Machine-learned estimates follow: all values approximate what the named method would give, and none is a calculation or measurement. Some random noise has been added.

Within the estimated HSE06 approximation, the binding energy for substitutional Ti with an interstitial Al atom as its nearest neighbour in Ge (Fd-3m) (remark: all defects neutral) takes the value 1.3 eV.
Estimated HSE06 sequential binding energy (energy with which the preformed neutral cluster holds one further neutral interstitial) for an extra vanadium atom between lattice sites trapped by a vacancy with three S on neighbouring lattice sites in Si: 1.4 eV.
If estimated HSE06 is used for the Hf_i defect directly beside a single Sn atom replacing Si in SiGe, the resulting pair binding strength (energy by which the neutral pair lies below its separate neutral constituents) is 0.2 eV.
Density functional theory with estimated HSE06 puts the binding energy (cost of moving the two defects far apart, all species neutral) for silicon containing the Pd-on-Si substitution and Pd substituting for Si as nearest neighbours at 0.7 eV.
For the complex formed when the Cu interstitial joins a vacancy whose nearest neighbours include two Se in Si (Fd-3m), the interstitial detachment energy (cost of moving the added interstitial far from the cluster, all species neutral) expected from estimated HSE06 is 2.70 eV.
For a system consisting of one Au atom in place of a host Ge atom next to one Ni atom in an interstitial position in SiGe, ordered as zinc blende (the real alloy is random) (remark: all defects neutral), the estimated HSE06 defect-defect binding energy is about 1.2 eV.
The pairing energy (isolated neutral defects minus neutral pair, positive if bound) for an extra Co atom between lattice sites and the Ni_i defect on neighbouring sites in Si (Fd-3m), according to estimated HSE06, is 0.97 eV.
